Machine-learning estimates, not calculations

According to surrogate HSE06, O on S's site next to interstitial N in bulk 2H-MoS2 (remark: shallow levels aren't counted) has a transition level for 0/-1 relative to the VBM of 0.95 eV. According to ML-predicted HSE06, the Cu_Ga substitutional defect in the first coordination shell of one As atom in place of a host Ga atom in monoclinic Ga2O3 (remark: shallow levels aren't counted) has an energy of the +2/+1 transition above the valence band top of 0.99 eV. According to ML-HSE06, a complex of I substituting for N and Zr in place of one Ga atom in wurtzite GaN (P63mc) (remark: shallow levels aren't counted) has a transition level for +3/+1 relative to the VBM of 2.31 eV. According to estimated HSE06, the O_Zr-H_i pair in monoclinic ZrO2 (P21/c) (remark: shallow levels aren't counted) has a transition level for +1/-1 relative to the VBM of 2.91 eV. At the ML-predicted HSE06 level, the nearest-neighbour configuration of the O interstitial and the F interstitial in corundum (Al2O3) (remark: shallow levels aren't counted) shows a -1/-3 level, VBM-referenced of 4.52 eV. At the ML-HSE06 level, Be at a site normally held by Sc and W occupying one Sc site on neighbouring sites in cubic Sc2O3 (Ia-3) (remark: shallow levels aren't counted) shows a location of ε(+2/+1) above the valence band edge of 2.71 eV. According to ML-HSE06, Ba at a La site beside an Al atom occupying a La site in A-La2O3 (remark: shallow levels aren't counted) has a transition level for 0/-1 relative to the VBM of 0.9 eV. According to ML-predicted HSE06, a Sr_Si substitution beside boron on the silicon site in α-quartz SiO2 (remark: shallow levels aren't counted) has a transition level above valence band (+1/0) of 1.17 eV. At the ML-predicted HSE06 level, a nearest-neighbor pair of substitutional Ge on the B sublattice and a C_B substitution in h-BN (remark: shallow levels aren't counted) shows a transition level above valence band (+1/0) of 2.23 eV. According to ML-predicted HSE06, Nb on Ge's site next to interstitial Mn in rutile GeO2 (remark: shallow levels aren't counted) has a thermodynamic charge transition level (+3/+2) from the valence band of 1.86 eV. At the ML-HSE06 level, Sr on Si's site next to Te on N's site in β-Si3N4 (remark: shallow levels aren't counted) shows a transition level for 0/-1 relative to the VBM of 2.21 eV. At the ML-predicted HSE06 level, a nearest-neighbor pair of a lithium interstitial and platinum substituting for carbon in C (Fd-3m) (remark: shallow levels aren't counted) shows a 0/-1 ionization level above the VBM of 3.21 eV. According to ML-HSE06, an extra, interstitial Cu atom next to an extra, interstitial H atom in zircon (ZrSiO4) (remark: shallow levels aren't counted) has a ε(+2/0) referenced to the valence band edge of 4.13 eV. According to surrogate HSE06, a Fe_i interstitial beside a Fe atom at an interstitial site in diamond cubic Si (Fd-3m) (remark: shallow levels aren't counted) has an energy of the +1/0 transition above the valence band top of 0.73 eV. At the ML-predicted HSE06 level, Be on Mg's site next to interstitial N in rock-salt MgO (remark: shallow levels aren't counted) shows a +1/0 ionization level above the VBM of 2.7 eV. At the ML-predicted HSE06 level, a Mn atom at an interstitial site beside As at an O site in Cu2O (Pn-3m) (remark: shallow levels aren't counted) shows a +1/0 level, VBM-referenced of 1.5 eV.